Estimated by a model fitted to DFT

We ran ML-estimated r2SCAN+rVV10 on Rh(111) deposited on TiSi₂(010) (C49 structure) (remark: this method has passed no lab check, and failed one on pairs that react) and found that its interfacial work of separation is 4.88 J/m².
We ran ML-estimated r2SCAN+rVV10 on P4₂/mcm AgTaF₆(001)/I4/mmm Ca₂ZnN₂(001) and found that its interfacial work of separation is 1.15 J/m².
We ran ML-estimated r2SCAN+rVV10 on I4₁md NbAs(001)/P6₃/mmc Ti(0001) and found that its interfacial work of separation is 4.57 J/m².
We ran ML-estimated r2SCAN+rVV10 on P63/mmc Tm(10-10) on Pnma Cr3C2(001) and found that its interfacial work of separation is 3.6 J/m².
When I4₁/amd Mo₂N(001)/Pm3̄m TiRu(110) is calculated with ML-estimated r2SCAN+rVV10, the interfacial work of separation is 4.15 J/m².
When Fd3̄m ZnRh₂O₄(100)/I4/mmm OsAl₂(001) is calculated with ML-estimated r2SCAN+rVV10, the interfacial work of separation is 3.63 J/m².
We ran ML-estimated r2SCAN+rVV10 on Pnma CoB(210)/Pm3̄m ZrRh₃(100) and found that its interfacial work of separation is 4.88 J/m².
When Fm3̄m Li₂Te(110)/I4/mmm Sr₃Ti₂O₇(001) is calculated with ML-estimated r2SCAN+rVV10, the interfacial work of separation is 0.53 J/m².
We ran ML-estimated r2SCAN+rVV10 on P6₃/mmc Tm(0001)/Fddd TiGe₂(010) and found that its interfacial work of separation is 2.91 J/m².
We ran ML-estimated r2SCAN+rVV10 on I4/mcm Cr₅B₃(101)/Cmcm ScGe(001) and found that its interfacial work of separation is 3.67 J/m².
We ran ML-estimated r2SCAN+rVV10 on Pnnm CuSe2(010) on P42/mnm SnO2(110) (remark: this method failed a lab check: work of separation) and found that its interfacial work of separation is 0.45 J/m².
We ran ML-estimated r2SCAN+rVV10 on CuPd(110) deposited on TaN-terminated Ta₂N(101̄1) (ε-Fe2N structure) (remark: this method has passed no lab check, and failed one on pairs that react) and found that its interfacial work of separation is 3.16 J/m².